Predictions of a model fitted to DFT for possibly hypothetical materials:

Crystal & Theory & Remark & p-type Schottky barrier height [eV] \\
\hline
P6/mmm VB2(10-11) on P42/ncm AuI(001) & ML-r2SCAN+rVV10 with HSE06 band edges & this method failed a lab check & 0.82 \\
Pm-3m NbIr3(100) on Cmce KO(111) & ML-r2SCAN+rVV10 with HSE06 band edges & this method failed a lab check & 1.01 \\
Fd-3m LaPt2(100) on R-3m CaGa2As2(10-14) & ML-r2SCAN+rVV10 with HSE06 band edges & this method failed a lab check & -0.40 \\
cubic Fe$_4$N (110) contact on trigonal MgO$_2$H$_2$ (0001) & ML-r2SCAN+rVV10 with HSE06 band edges & this method failed a lab check & 4.47 \\
tetragonal Fe$_2$B (001) contact on rhombohedral CaPdF$_6$ (01$\bar{1}$2) & ML-r2SCAN+rVV10 with HSE06 band edges & this method failed a lab check & 3.38 \\
tetragonal ZrAl$_3$ (001) contact on tetragonal Ga$_2$AsP (100) [zincblende (110)] & ML-r2SCAN+rVV10 with HSE06 band edges & this method failed a lab check & 0.71 \\
hexagonal YGa$_2$ (11$\bar{2}$0) contact on orthorhombic BaCu$_2$S$_2$ (101) & ML-r2SCAN+rVV10 with HSE06 band edges & this method failed a lab check & 1.08 \\
Pmmn Cu3Sn(001) on Fm-3m SrO(100) & ML-r2SCAN+rVV10 with HSE06 band edges & this method failed a lab check & 2.72 \\
hexagonal Zr (0001) contact on triclinic In$_4$Sn$_3$O$_{12}$ (001) & ML-r2SCAN+rVV10 with HSE06 band edges & this method failed a lab check & 3.47 \\
face-centered cubic Au (111) contact on orthorhombic Ca$_2$SnO$_4$ (010), fit 4 & ML-r2SCAN+rVV10 with HSE06 band edges & this method failed a lab check & 2.55 \\
tetragonal TiAl (101) contact on orthorhombic InS (010), fit 2 & ML-r2SCAN+rVV10 with HSE06 band edges & this method failed a lab check & 1.23 \\
hexagonal Cr$_2$AlC (0001) contact on t-ZrO$_2$ (001) & ML-r2SCAN+rVV10 with HSE06 band edges & this method failed a lab check & 4.60 \\
rhombohedral PdCoO$_2$ (0001) contact on rhombohedral LiNbO$_3$ (11$\bar{2}$0) & ML-r2SCAN+rVV10 with HSE06 band edges & this method failed a lab check & 3.75 \\
tetragonal TiAl (110) contact on orthorhombic CdP$_2$ (100) & ML-r2SCAN+rVV10 with HSE06 band edges & this method failed a lab check & 1.21 \\
TaN (11$\bar{2}$0) (P$\bar{6}$2m) contact on hexagonal SrAs (10$\bar{1}$0) & ML-r2SCAN+rVV10 with HSE06 band edges & this method failed a lab check & 0.42 \\
hexagonal WN (10$\bar{1}$0) contact on cubic SrTiO$_3$ (100) & ML-r2SCAN+rVV10 with HSE06 band edges & this method failed a lab check & 3.09 \\
cubic Laves phase NdMg$_2$ (100) contact on tetragonal K$_2$MgH$_4$ (001) & ML-r2SCAN+rVV10 with HSE06 band edges & this method failed a lab check; 4f levels left out & 3.42 \\
rhombohedral Y$_2$C (10$\bar{1}$4) contact on cubic CdSe (100) & ML-r2SCAN+rVV10 with HSE06 band edges & this method failed a lab check & 1.57 \\
I4/m Ta4N5(001) on F-43m GaP(110) & ML-r2SCAN+rVV10 with HSE06 band edges & this method failed a lab check & 0.79 \\
body-centered cubic Ta (100) contact on orthorhombic perovskite NdScO$_3$ (001) & ML-r2SCAN+rVV10 with HSE06 band edges & this method failed a lab check; 4f levels left out & 4.28 \\
P4132 Nb3Al2C(110) on R-3m MgCN2(11-20) & ML-r2SCAN+rVV10 with HSE06 band edges & this method failed a lab check & 3.16 \\
P63/mmc Re(10-10) on C2/m BiSe2(100) & ML-r2SCAN+rVV10 with HSE06 band edges & this method failed a lab check & 0.32 \\
Pm-3m FeCo(110) on P41212 TeO2(101) & ML-r2SCAN+rVV10 with HSE06 band edges & this method failed a lab check & 2.27 \\
cubic Laves phase YRh$_2$ (110) contact on rhombohedral SrUO$_4$ (01$\bar{1}$2) & ML-r2SCAN+rVV10 with HSE06 band edges & this method failed a lab check & 2.94 \\
CuAu-type NbIr (100) contact on tetragonal Sr$_4$P$_2$O (001) & ML-r2SCAN+rVV10 with HSE06 band edges & this method failed a lab check & 1.76 \\
CaF2-type NiSi$_2$ (110) contact on cubic ZnGa$_2$O$_4$ (100) & ML-r2SCAN+rVV10 with HSE06 band edges & this method failed a lab check & 3.90 \\
hexagonal AuSn (0001) contact on kesterite-type Cu$_2$ZnSnS$_4$ (100) & ML-r2SCAN+rVV10 with HSE06 band edges & this method failed a lab check & 0.71 \\
tetragonal Zr$_2$Ni (110) contact on hexagonal Si$_3$N$_4$ (10$\bar{1}$0), fit 3 & ML-r2SCAN+rVV10 with HSE06 band edges & this method failed a lab check & 2.73 \\
orthorhombic RuB$_2$ (001) contact on cubic C (100), fit 4 & ML-r2SCAN+rVV10 with HSE06 band edges & this method failed a lab check & 0.88 \\
hexagonal TiB$_2$ (0001) contact on tetragonal SnO$_2$ (110) & ML-r2SCAN+rVV10 with HSE06 band edges & this method failed a lab check & 3.32 \\
hexagonal LiPd (10$\bar{1}$1) contact on columbite-type MgNb$_2$O$_6$ (010) & ML-r2SCAN+rVV10 with HSE06 band edges & this method failed a lab check & 4.50 \\
P-6m2 NbN(10-10) on F-43m BP(100) & ML-r2SCAN+rVV10 with HSE06 band edges & this method failed a lab check & 0.78 \\